Tb2TaTe2AuO5 (P21/c) was studied in ML-DFT (r2SCAN), where its centroid of the phonon DOS equals 262 cm-1.

PdSe4Ti2 (P3) was studied in ML-DFT (r2SCAN), where its centroid of the phonon DOS equals 160 cm-1.

GdH8N4Na (C2/c) was studied in ML-DFT (r2SCAN), where its centroid of the phonon DOS equals 1051 cm-1.

Within ML-DFT (r2SCAN), AgP3SiSn (P21/m) is found to have a centroid of the phonon DOS of 227 cm-1.

K2IrCl5·H2O (Pnma) was studied in ML-DFT (r2SCAN), where its centroid of the phonon DOS equals 430 cm-1.

Cu3La8O16 (P6222) was studied in ML-DFT (r2SCAN), where its centroid of the phonon DOS equals 280 cm-1.

Within ML-r2SCAN+U, DyFe2Ni4O10Y (P1) is found to have a centroid of the phonon DOS of 333 cm-1.

Within ML-DFT (r2SCAN), zinkosite (anhydrous zinc sulfate) is found to have a centroid of the phonon DOS of 489 cm-1.

Within ML-r2SCAN+rVV10, hafnium(IV) bromide (P2/c) is found to have a centroid of the phonon DOS of 115 cm-1.

Within ML-DFT (r2SCAN), C3N8OY2Zr10 (P-1) is found to have a centroid of the phonon DOS of 340 cm-1.

Ag2Mo2O7 (Cmm2) was studied in ML-DFT (r2SCAN), where its centroid of the phonon DOS equals 334 cm-1.

Within ML-DFT (r2SCAN), IrMoO6 (P-31c) is found to have a centroid of the phonon DOS of 389 cm-1.